ML-r²SCAN+rVV10 with HSE06 band edges predicts that 1L MoSSe (Se side down) supported on Ir(111) (remark: this method failed a lab check) has an electron barrier of 1.02 eV.
ML-r²SCAN+rVV10 with HSE06 band edges predicts that 1L BiOI supported on Sn(100) (remark: this method failed a lab check) has an electron barrier of -0.34 eV.
ML-r²SCAN+rVV10 with HSE06 band edges gives 1L antimonene supported on Mo(111) (remark: this method failed a lab check) an electron barrier of 1.03 eV.
ML-r²SCAN+rVV10 with HSE06 band edges gives monolayer WSe2 on CoSi2(110) (remark: this method failed a lab check) an electron barrier of 0.86 eV.
ML-r²SCAN+rVV10 with HSE06 band edges gives 1L SnO supported on NbN(100) (remark: this method failed a lab check) an electron barrier of 1.36 eV.
ML-r²SCAN+rVV10 with HSE06 band edges predicts that 1L WSe2 supported on Pt3Sn(111) (remark: this method failed a lab check) has an electron barrier of 0.97 eV.
ML-r²SCAN+rVV10 with HSE06 band edges gives monolayer SnSe on Re(10-10) (remark: this method failed a lab check) an electron barrier of 0.55 eV.
ML-r²SCAN+rVV10 with HSE06 band edges predicts that 1L phosphorene supported on RuO2(110) (remark: this method failed a lab check) has an electron barrier of 0.35 eV.
ML-r²SCAN+rVV10 with HSE06 band edges predicts that 1L ZrSe3 supported on Nb(110) (remark: this method failed a lab check) has an electron barrier of 0.06 eV.
ML-r²SCAN+rVV10 with HSE06 band edges gives monolayer PdSe2 on Al(110) (remark: this method failed a lab check) an electron barrier of 0.87 eV.
ML-r²SCAN+rVV10 with HSE06 band edges gives 1L MoSSe (S side down) supported on Td-MoTe2 (remark: this method failed a lab check) an electron barrier of 0.42 eV.
ML-r²SCAN+rVV10 with HSE06 band edges predicts that 1L h-BN supported on NiSi2(110) (remark: this method failed a lab check) has an electron barrier of 3.38 eV.